Surrogate-model predictions

When the In_Hf-F_i pair in polar orthorhombic HfO2 is calculated with ML-estimated HSE06 (remark: shallow levels aren't counted), the thermodynamic charge transition level (-1/-2) from the valence band is 1.48 eV.